formula  functional  remark  result
GaN(0001) covered by RhSb  ML-r2SCAN  -  interfacial energy γ 1.70 J/m2
a-Hf0.9B0.1O1.95 in contact with ML MoSe2  ML-r²SCAN with hybrid band edges  a learned potential made the glass; this method failed a lab check  electron barrier height 1.91 eV
amorphous SiO2/HfO2 stack with an oxide layer whose cations are 50% niobium and 50% thorium  ML-r2SCAN  a learned potential made the glass; this method failed a lab check; the HfO2 is largely crystalline  ΔVth -0.220 V
tetragonal LiOH(001)/cubic GaAs(110)  ML-r²SCAN+rVV10 with HSE06 band edges  -  ΔEv (film relative to the substrate) -1.00 eV